Rough figures, taken from calculations and perturbed at random

wurtzite GaN in P63mc, complex of Ge at a Ga site and an O_N substitution | approximate HSE06 | energy gain upon Ge_Ga(+1) + O_N(+1) + 2 e⁻ → Ge_Ga–O_N(0): 0.38 eV
β-Si3N4, complex of P substituting for Si and substitutional P on the Si site at nearest-neighbour separation | approximate HSE06 (remark: P_Si–P_Si(-6) may not be converged; some electrons of P_Si–P_Si(-6) may be the host's own; some electrons of P_Si(-3) may be the host's own) | complex binding energy, P_Si(-3) + P_Si(-3) → P_Si–P_Si(-6): -2.01 eV
beta-Ga2O3 in C2/m, In on Ga's site next to Ti on Ga's site | approximate HSE06 | binding energy (positive if they attract) (In_Ga(0) + Ti_Ga(+1) → In_Ga–Ti_Ga(+1)): -0.07 eV
α-quartz SiO2 in P3221, Ga_Si-H_i pair | approximate HSE06 | transition level above valence band (0/-2): 6.85 eV
4H-SiC, 1NN complex of an interstitial F atom with the Be_Si substitutional defect | approximate HSE06 (remark: the host may rearrange around Be_Si–F_i(+1); Be_Si–F_i can rearrange into a lower defect) | fixed-charge binding energy (q = +1): 2.68 eV
rutile SnO2, complex of Al in place of one Sn atom and N replacing an O atom | approximate HSE06 (remark: Al_Sn–N_O(+3) has rearranged away from the named sites) | transition level above valence band (+4/+3): 0.66 eV
monoclinic HfO2, P interstitial in charge state +5 | approximate r2SCAN | hopping barrier for long-range diffusion (within the (1 0 0) plane): 2.5 eV
germanium, S on Ge's site next to interstitial O | approximate HSE06 | energy of the +1/0 transition above the valence band top: 0.52 eV
HfSiO4 in I41/amd, vacancy left by a missing Si atom next to a single H interstitial | approximate HSE06 (remark: v_Si(-4) may not be converged; v_Si can rearrange into a lower defect) | binding energy (positive if they attract) (Fermi level at mid-gap): 3.49 eV
bulk hexagonal BN, substitutional C on the B sublattice next to a N vacancy | approximate HSE06 (remark: C_B–v_N can rearrange into a lower defect) | binding energy (positive if they attract) (C_B(0) + v_N(0) → C_B–v_N(0)): 2.51 eV
θ-Al2O3 in C2/m, nitrogen at an oxygen site paired with a vacant aluminum site | approximate HSE06 (remark: N_O–v_Al(+2) can rearrange into a lower defect; N_O–v_Al can rearrange into a lower defect; the host may rearrange around v_Al(+1)) | complex binding energy for total charge +2: 5.55 eV
2H-AlN, Sc on Al's site next to Y on Al's site | approximate HSE06 | E(+1/0) − E_VBM: -0.4 eV
monoclinic ZrO2, nearest-neighbor pair of an O vacancy and a Si_Zr substitution | approximate HSE06 | neutral-state association energy: 1.06 eV
rutile GeO2, N at an O site | approximate HSE06 (remark: the host may rearrange around N_O(+4)) | +4/0 thermodynamic level (from VBM): 0.92 eV
HfZrO4 in Pc, -1 state of mobile interstitial Sb, ordered ferroelectric | approximate HSE06 (remark: In r2SCAN a form with the displaced host atom further from the guest, or the host further rearranged, lies up to 0.4 eV below the lowest compact form) | migration barrier (along [0 0 1]): 0.83 eV
In2O3 in Ia-3, B_In–V_In complex in the -3 charge state, bixbyite | approximate HSE06 | hopping barrier for long-range diffusion (in all three dimensions): 2 eV
hexagonal La2O3 in P-3m1, Ge on La's site next to Si on La's site | approximate HSE06 | charge-neutral pair binding energy: 2.96 eV
Si-I, complex of P replacing a Si atom and P in place of one Si atom | approximate HSE06 | binding energy of the pair in charge state 0: 0.63 eV
ZnTe in F-43m, migration of interstitial Cl, zinc-blende, charge +1 | approximate r2SCAN (remark: The final single points moved r2SCAN's barrier by -0.15 eV, so it depends on the k-points, or on which electronic state a run finds) | kinetic barrier to long-range diffusion (in all three dimensions): 0.34 eV
rhombohedral LaAlO3, V_La-V_O pair | approximate HSE06 | 0/-1 level below the conduction band minimum: 4.93 eV
crystalline InGaZnO4, with Ga and Zn ordered in rows, Mg_Zn-W_In pair | approximate HSE06 | binding energy (positive if they attract) (between neutral defects): 0.6 eV
TiO2 in P42/mnm, migration of interstitial N, rutile, charge +3 | approximate HSE06 | migration barrier (in all three dimensions): 1.53 eV
BAs, Zr in interstitial configuration, q = 0, zinc-blende | approximate HSE06 | migration energy (in all three dimensions): 2.49 eV
zircon-type ZrSiO4, nearest-neighbor pair of fluorine in place of one oxygen atom and aluminum replacing a silicon atom | approximate HSE06 | Fermi-level-dependent binding energy at the valence band's top: 0.34 eV